Learned estimates of DFT results for possibly hypothetical materials (not simulated directly):

RuTeO₅ (Pnna) was studied in ML-r2SCAN+rVV10, where its magnetisation equals 0.001 T.

A neutral missing P atom (VP) in Ni₃As₄P₈Ir₆ (Cc) (μ_P at the P-rich limit) was studied in ML-DFT (r2SCAN), where its unrelaxed formation energy equals 2.98 eV.

Na₅BaTaP₄ (Cc) was studied in ML-DFT (r2SCAN), where its Young's modulus equals 43.9 GPa.

Ni₃Sn₂Te₂ (R3̄m) was studied in ML-DFT (r2SCAN), where its interband ε2 (3 eV) equals 14.8.

Within ML-r2SCAN+rVV10, Fm-3m SrF2(111) on P42/mnm TiO2(100) is found to have an interface dipole of -1.25 eV.

Fe₂ZnN (P6₃/mmc) was studied in ML-DFT (r2SCAN), where its elastic constant (C11) equals 279 GPa.

KCu₅Ta₃O₁₃ (P1̄) was studied in ML-DFT (r2SCAN), where its distance to the next conduction band of its spin equals 0.02 eV.

Within ML-r2SCAN+U, Y₃VO₆ (Cmc2₁) is found to have a vibrational free energy (100 K) of 60.0 meV/atom.